Estimates, from a fitted model

For each compound: ML-estimated formation enthalpy [eV per atom]; ML-estimated incompressibility [GPa]; ML-estimated shear modulus G [GPa]
YAl₂.₀₇Sb₀.₉₃ | -0.63 70 38.4
Gd₃Ni₄ | -0.38 80 28.6
Ho3Li3B2SnF20 | -3.53 52 22.6
Ce₃Pt | -0.67 38 16.3
TiCl (titanium monochloride) [R3̄m, rhombohedral] | -1.34 40 23.8
LiAsBr₆ | -0.68 12 7.0
VN8 | 0.50 14 8.9
Sr(SbF₆)₂ [P1, triclinic] | -2.76 23 15.4
Lu2N3 | -1.49 170 97
TaAu₃S₄ | -0.41 35 15.0
SiNi4Sn | -0.38 170 60
Mn₂SeO₄ | -1.62 76 30.3
Ca₄Ag₃HgF₁₃ | -2.94 75 25.0
ZrI₄ (zirconium tetraiodide) | -1.01 11 6.7
Cr₄O₉ | -1.94 90 43.4
Rb3MnPdCl7 | -1.73 20 10.1